# Approximate values from a learned model

Calculations on PrPd2O4 in No. 88 with ML-DFT-HSE06 (remark: 4f levels left out) yield a predicted energy gap of 0.00 eV.
With ML-DFT-HSE06, we obtain for Ca2GaSbO6 in No. 148 a predicted energy gap of 4.24 eV.
Calculations on SrLaAl2Ag2 in No. 139 with ML-DFT-HSE06 yield a predicted energy gap of 0.00 eV.
With ML-DFT-HSE06, we obtain for CsBiO3 in No. 221 a predicted energy gap of 0.00 eV.
Calculations on Cs3AsTe3 in No. 160 with ML-DFT-HSE06 yield a predicted energy gap of 1.71 eV.
With ML-DD-RSH-CAM with spin-orbit coupling, we obtain for P3N5 in No. 58 a predicted energy gap of 5.88 eV.
Calculations on KZr3TaO9 in Pmn21 with ML-DFT-HSE06 yield a predicted energy gap of 5.14 eV.
Calculations on scheelite DyVO4 with ML-DFT-HSE06 (remark: 4f levels left out) yield a predicted energy gap of 4.31 eV.
Calculations on BNaCdF6 in No. 102 with ML-DFT-HSE06 yield a predicted energy gap of 7.18 eV.
Calculations on MgSi5GeIr in No. 38 with ML-DFT-HSE06 yield a predicted energy gap of 0.00 eV.
Calculations on Cs2PaI6 in Fm-3m with ML-DFT-HSE06 yield a predicted energy gap of 3.02 eV.
With ML-GW (G0W0@r²SCAN), we obtain for NaBi6As3P8 in No. 18 a predicted energy gap of 0.95 eV.
With ML-DFT-HSE06, we obtain for Nb2SiB2 in No. 59 a predicted energy gap of 0.00 eV.
Calculations on MgSeO4 in No. 63 with an ML model of an optimally tuned hybrid with spin-orbit coupling yield a predicted energy gap of 7.26 eV.
With ML-DFT-HSE06, we obtain for CsSrCeTe3S in No. 23 a predicted energy gap of 0.95 eV.
With ML-DFT-HSE06, we obtain for Zn4SiS6 in No. 122 a predicted energy gap of 3.66 eV.
With ML-DFT-HSE06, we obtain for Cs3Re3S4I4 in No. 225 a predicted energy gap of 3.11 eV.
With ML-DFT-HSE06, we obtain for CaBi12Te6S12 in P21/m a predicted energy gap of 0.66 eV.
Calculations on Ag2SbAsSe4 in No. 127 with ML-DFT-HSE06 yield a predicted energy gap of 0.00 eV.
With ML-DFT-HSE06, we obtain for ScFeCoGa in No. 216 a predicted energy gap of 0.00 eV.
With ML-DFT-HSE06, we obtain for Si6H16Cu2F4N2O6P2 in No. 14 a predicted energy gap of 4.10 eV.
Calculations on Sr3Hf2Np2Cr2O17 in No. 163 with ML-DFT-HSE06 yield a predicted energy gap of 2.30 eV.
Calculations on As9Pb3Se4O12 in No. 19 with ML-DFT-HSE06 yield a predicted energy gap of 2.10 eV.
With ML-DFT-HSE06, we obtain for CaFeVSb2(PO4)6 in No. 146 a predicted energy gap of 2.49 eV.